Properties predicted by machine learning for known or invented materials:

Task: estimate the ML-DFT (r2SCAN) result for YCuPbSe2O in Cmcm.
Answer: heat of formation -1.6 eV per atom

Task: estimate the ML-hybrid DFT (HSE06) result for Gd3OsO7 in Amm2.
Answer: heat of formation -2.8 eV per atom

Task: estimate the ML model of a learned potential result for a-Ga–Ge–S (19 at.% Ga, 42 at.% Ge and 39 at.% S).
Answer: mass density ρm 3.9 g/cc

Q: What does ML-r²SCAN+rVV10 give for a dilute Mn dopant in Sb in R-3m?
A: The solution energy E_sol (elemental solute reference) is 0.6 eV.